Machine-learning estimates, not calculations

Crystal  Functional  Ideal work of separation (W_sep) [J/m²]
P63/m Nb3Te4(10-10) on Pm-3m TiRe(110)  estimated r²SCAN+rVV10  2.4